Estimates from a network trained on simulations for real and hypothetical materials (not calculations):

- MgAu/GaN(000-1): ML-r²SCAN interfacial energy 1.31 J/m^2
- ScAl3 on GaP(110): ML-r²SCAN interfacial energy 0.52 J/m^2
- WIr/AlSb(110): ML-r²SCAN interfacial energy 0.79 J/m^2
- ZrAg/ZnS(001): ML-r²SCAN interfacial energy -0.81 J/m^2
- FeGe/β-Ga$_{2}$O$_{3}$(010): ML-r²SCAN interfacial energy 1.99 J/m^2
- YAu on CdTe(001): ML-r²SCAN interfacial energy -0.44 J/m^2
- VPt3 on GaN(0001): ML-r²SCAN interfacial energy 1.31 J/m^2
- TiH2 on N-terminated diamond(001): ML-r²SCAN interfacial energy 1.51 J/m^2